Calculated results with some random noise added

Formula & Case & Functional & ε(+/0) − E$_{v}$ [eV] \\
\hline
low quartz (SiO$_{2}$) & (As$_{\mathrm{Si}}$ + Ga$_{\mathrm{Si}}$) complex & approximate HSE06 hybrid DFT & 0.53 \\